Calculated results with some random noise added

[approximate HSE06] monoclinic HfO2 [P21/c], Sc at a Hf site next to Ti replacing a Hf atom (remark: the host may rearrange around Sc_Hf–Ti_Hf(+1)): binding energy (positive if they attract) (Sc_Hf(0) + Ti_Hf(+1) → Sc_Hf–Ti_Hf(+1)) = 0.06 eV